Machine-learning estimates, not calculations

## cubic ZnSe, (Zr_Zn + Li_Zn) complex
ML-estimated HSE06 results
complex binding energy (Li_Zn (q = -1) + Zr_Zn (q = 0) → (Li_Zn-Zr_Zn) (q = -1), energy released on pairing): 0.1 eV

## β-Ga2O3 (C2/m), Zn on Ga's site next to interstitial K
estimated HSE06 results
complex binding energy (Zn_Ga (q = -1) + K_i (q = +1) → (Zn_Ga-K_i) (q = 0), energy released on pairing): 0.73 eV

## zinc-blende AlAs (F-43m, No. 216), (V_As + Li_Al) complex
surrogate HSE06 results
complex binding energy (Fermi level at the conduction band minimum, energy released on pairing): 0.23 eV

## 3C-SiC, (N_i + Sn_Si) complex
ML-predicted HSE06 results
complex binding energy (neutral pair from neutral constituents, energy released on pairing): -0.18 eV

## monoclinic ZrO2 (P21/c, No. 14), (Se_O + Sb_Zr) complex
ML-estimated HSE06 results
complex binding energy (Sb_Zr (q = -1) + Se_O (q = 0) → (Sb_Zr-Se_O) (q = -1), energy released on pairing): 0.43 eV

## diamond cubic Si (Fd-3m, No. 227), (Si_i + Na_i) complex
ML-HSE06 results
complex binding energy (Na_i (q = +1) + Si_i (q = 0) → (Na_i-Si_i) (q = +1), energy released on pairing): 0.56 eV

## wurtzite AlN (P63mc), Li on Al's site next to Mn on Al's site
surrogate HSE06 results
complex binding energy (Li_Al (q = -1) + Mn_Al (q = +1) → (Li_Al-Mn_Al) (q = 0), energy released on pairing): 1.38 eV

## hexagonal GaN, (Cr_i + Fe_Ga) complex
ML-estimated HSE06 results
complex binding energy (Fe_Ga (q = -1) + Cr_i (q = +1) → (Fe_Ga-Cr_i) (q = 0), energy released on pairing): 1.51 eV

## ferroelectric orthorhombic HfO2, (Y_Hf + W_Hf) complex
surrogate HSE06 results
complex binding energy (W_Hf (q = -4) + Y_Hf (q = -1) → (W_Hf-Y_Hf) (q = -5), energy released on pairing): -0.35 eV

## zinc-blende ZnS, (V_Zn + As_Zn) complex
ML-HSE06 results
complex binding energy (As_Zn (q = +1) + V_Zn (q = -2) → (As_Zn-V_Zn) (q = -1), energy released on pairing): 1.04 eV

## α-BeO, (Y_Be + As_Be) complex
estimated HSE06 results
complex binding energy (neutral pair from neutral constituents, energy released on pairing): 3.88 eV

## HfSiO4 (I41/amd), La on Si's site next to Te on O's site
ML-HSE06 results
complex binding energy (La_Si (q = +1) + Te_O (q = +2) → (La_Si-Te_O) (q = +3), energy released on pairing): 3.93 eV

## β-Si3N4 (P63/m, No. 176), (Zr_Si + Ge_Si) complex
surrogate HSE06 results
complex binding energy (Fermi level at the conduction band minimum, energy released on pairing): -1.28 eV

## A-type La2O3, (S_O + C_O) complex
surrogate HSE06 results
complex binding energy (C_O (q = +4) + S_O (q = 0) → (C_O-S_O) (q = +4), energy released on pairing): 1.15 eV

## HfZrO4 (Pc), B on Zr's site next to Ca on Zr's site, an ordered alloy
surrogate HSE06 results
complex binding energy (B_Zr (q = -1) + Ca_Zr (q = 0) → (B_Zr-Ca_Zr) (q = -1), energy released on pairing): 1.47 eV

## c-BN, (V_B + F_N) complex
ML-predicted HSE06 results
complex binding energy (Fermi level at the valence band maximum, energy released on pairing): 1.84 eV

## rutile SnO2 (P42/mnm), interstitial F next to interstitial Li
surrogate HSE06 results
complex binding energy (neutral pair from neutral constituents, energy released on pairing): 2.64 eV

## C (Fd-3m), interstitial C next to interstitial Li
ML-HSE06 results
complex binding energy (C_i (q = 0) + Li_i (q = +1) → (C_i-Li_i) (q = +1), energy released on pairing): 2.14 eV

## wurtzite ZnO, (Ti_Zn + Ga_Zn) complex
estimated HSE06 results
complex binding energy (neutral pair from neutral constituents, energy released on pairing): -0.51 eV

## cubic Sc2O3 (Ia-3, No. 206), (N_O + Hf_Sc) complex
ML-predicted HSE06 results
complex binding energy (Hf_Sc (q = +1) + N_O (q = +2) → (Hf_Sc-N_O) (q = +3), energy released on pairing): -0.62 eV

## zinc-blende GaSb (F-43m), Zr on Ga's site next to a vacancy of Ga
estimated HSE06 results
complex binding energy (Fermi level at the conduction band minimum, energy released on pairing): 0.83 eV

## ZrSiO4 (I41/amd), Mg on Si's site next to Y on Si's site
surrogate HSE06 results
complex binding energy (Mg_Si (q = -2) + Y_Si (q = -1) → (Mg_Si-Y_Si) (q = -3), energy released on pairing): -0.6 eV

## bixbyite In2O3, (Zn_In + S_O) complex
estimated HSE06 results
complex binding energy (Fermi level in the middle of the gap, energy released on pairing): 1.95 eV

## zinc-blende SiGe, complex of an interstitial vanadium atom and the Si vacancy, an ordered alloy
surrogate HSE06 results
complex binding energy (Fermi level at the valence band maximum, energy released on pairing): 1.51 eV

## α-Al2O3, (Ga_Al + Fe_Al) complex
ML-predicted HSE06 results
complex binding energy (Fe_Al (q = -2) + Ga_Al (q = -2) → (Fe_Al-Ga_Al) (q = -4), energy released on pairing): -0.99 eV

## InGaZnO4 (P2/m), Al on In's site next to N on O's site, an ordered alloy
estimated HSE06 results
complex binding energy (Al_In (q = 0) + N_O (q = +5) → (Al_In-N_O) (q = +5), energy released on pairing): 0.74 eV

## low quartz (SiO2), (B_Si + As_O) complex
ML-estimated HSE06 results
complex binding energy (Fermi level at the conduction band minimum, energy released on pairing): -0.73 eV

## rutile GeO2 (P42/mnm), N on O's site next to interstitial C
ML-HSE06 results
complex binding energy (N_O (q = 0) + C_i (q = +1) → (N_O-C_i) (q = +1), energy released on pairing): 2.47 eV

## zinc-blende CdTe (F-43m), Hf on Cd's site next to Sb on Cd's site
ML-predicted HSE06 results
complex binding energy (Hf_Cd (q = 0) + Sb_Cd (q = +1) → (Hf_Cd-Sb_Cd) (q = +1), energy released on pairing): 0.15 eV

## zinc-blende GaP (F-43m), interstitial K next to interstitial O
ML-predicted HSE06 results
complex binding energy (neutral pair from neutral constituents, energy released on pairing): 0.31 eV